C9H19PMg4O5 (Cc, no. 9) by ML-r2SCAN+rVV10 → energy offset between the first and second valence bands 0.005 eV
Cs3OCl (Pm-3m, no. 221) by ML-r²SCAN → estimated band gap volume deformation potential -1.46 eV
Ba4Cu8SiGe7S28 (Pnma, no. 62) by ML-r²SCAN → TMF 73 K
KTi3NbO9 (P-6c2, no. 188) by ML-r²SCAN → combined IR intensity of all vibrational modes 26024 km/mol
Se2AgBi (Cmcm, no. 63) by ML-r2SCAN+rVV10 → Debye temperature ΘD based on the mean phonon frequency ⟨ω⟩ 180 K
KLuHfC2O8 (C2/m, no. 12) by ML-r²SCAN → estimated band gap volume deformation potential -0.65 eV
Ba3Li4In2Pd3 (P-3c1, no. 165) by ML-r²SCAN (remark: probably metallic, and in good metals electrons carry most of the heat) → minimum lattice thermal conductivity 0.360 W/(m·K)
tetragonal Cu2ZnGeTe4(001)/rhombohedral gallium borate (10-14) by ML-r2SCAN+rVV10 with HSE06 band edges → conduction band offset ΔEc (positive if lower in GaBO3) -1.37 eV